Cu3Ga2AlS6 (P4/mnc, #128)
functional: ML-r2SCAN+U
predicted band gap: 1.41 eV

LiW3 (P2_1/c, #14)
functional: ML-r2SCAN+rVV10
predicted band gap: 0.00 eV

R-3c NdAlO3(11-20) on F-43m ZrCoBi(110)
functional: ML-r2SCAN+rVV10 with HSE06 band edges
remark: 4f levels left out
valence offset (film less substrate): -3.58 eV

Ba3W5O8 (P-4, #81)
functional: ML-r2SCAN+U
bulk modulus: 136 GPa

ZrOxNy glass (O:N = 56:44)
functional: ML-r2SCAN with HSE06's shift
remark: a learned potential made the glass; this method failed a lab check
predicted Tauc gap: 3.05 eV

HfMoN (P4/nmm, #129)
functional: ML-r2SCAN
predicted band gap: 0.00 eV

LiBeGaCl4 (P2_1/m, #11)
functional: ML-HSE06
predicted band gap: 5.03 eV

β-(Al0.375Ga0.625)2O3/β-AlGaO3 interface (substrate: β-In0.25Ga1.75O3(001))
functional: an ML model of a dielectric-dependent hybrid+SOC
remark: this method failed a lab check
electron barrier from the first layer into the second: 0.25 eV

Ag3Cd (I4/mmm, #139)
functional: ML-r2SCAN
shear modulus: 25.3 GPa

CuPN2 (I-42d, #122), vanadium substitutional on Cu
functional: ML-r2SCAN with HSE06 band edges
remark: further charges may be stable
transition level above valence band (+1/0): 2.61 eV

V3Si (P4_2/n, #86), (110) surface plane
functional: ML-r2SCAN+rVV10
work function: 3.94 eV

hexagonal Ti2AlC(0001)/tetragonal CaMoO4(112) interface
functional: ML-r2SCAN+rVV10
remark: this method failed a lab check
work of separation: 3.46 J/m²

Ba3Ga2N4 (C2/c, #15)
functional: ML-HSE06
predicted band gap: 2.46 eV

LiZn2BS4 (Pmc2_1, #26)
functional: ML-r2SCAN and HSE06
static dielectric constant: 7.8

Si0.61Ca0.33Al0.06O1.64 glass
functional: ML-r2SCAN+rVV10
remark: a learned potential made the glass
density: 2.65 g/cm³

ordered La5Sn1.5Ge1.5 (P-62m, #189), (30-32) surface plane
functional: ML-r2SCAN
work function: 3.01 eV

SiGe (Ge fraction 0.90625)/InAlP (In fraction 0.3125) interface (substrate: Si0.75Ge0.25(001))
functional: ML-HSE06+SOC
remark: this method failed a lab check
hole barrier from the first layer into the second: 1.38 eV

MnCoSi (Pnma), Co and Mn on each other's sites, charge: 0
functional: ML-r2SCAN
energy to exchange two nearby atoms: 1.53 eV

amorphous Ga0.9Pr0.1O1.5 on GaN
functional: ML-r2SCAN with hybrid band edges
remark: a learned potential made the glass; this method failed a lab check; 4f levels left out
electron barrier: 0.56 eV

NbZr (P4/mmm, #123)
functional: ML-PBEsol+SOC
phonon-limited resistivity at 300 K: 35.1 μΩ cm

NaCl-type NdN(100) on a tetragonal Hg2GeSe4(001) substrate
functional: ML-r2SCAN+rVV10 with HSE06 band edges
remark: 4f levels left out
valence offset (film less substrate): 0.72 eV

C8H6Mn2O6S3 (P2_1/m, #11)
functional: ML-r2SCAN+rVV10
shear modulus: 8.7 GPa

ordered Cd0.5Zn0.5SiP2 (I-4, #82), In_Cd
functional: ML-HSE06
remark: further charges may be stable
transition level above valence band (+1/0): 2.09 eV

NaTaO3/SrTiO3 interface (substrate: K0.5Ag0.5Ta0.75Sb0.25O3(001))
functional: an ML model of a dielectric-dependent hybrid+SOC
remark: this method failed a lab check
electron barrier from the first layer into the second: -0.31 eV